# Machine-learning estimates (not first-principles results)

Q: What does ML-r²SCAN give for Hf2AlN [P6_3/mmc]?
A: The reflectance (650 nm) is 48.1 %.

Q: What does ML-r²SCAN give for Zn8GaAl2 [Immm]?
A: The reflectance (650 nm) is 83.9 %.

Task: estimate the ML-r²SCAN result for Y2Ti4IrAs3 [P-4m2].
Answer: reflectance (650 nm) 48.7 %

Task: estimate the ML-r²SCAN result for Ca2YGa6 [C2/m].
Answer: reflectance (650 nm) 55.7 %

Task: estimate the ML-r²SCAN result for Ta10Ni5Ge3Ir2 [Amm2].
Answer: reflectance (650 nm) 55.8 %

Task: estimate the ML-r²SCAN result for Ca4Si3Ge3F2 [Pbcm].
Answer: reflectance (650 nm) 38.4 %

Task: estimate the ML-r²SCAN result for TiNb2MoN5 [Pm].
Answer: reflectance (650 nm) 47.0 %

Task: estimate the ML-r²SCAN result for Ca2Rh2Sb3 [C2/m].
Answer: reflectance (650 nm) 48.5 %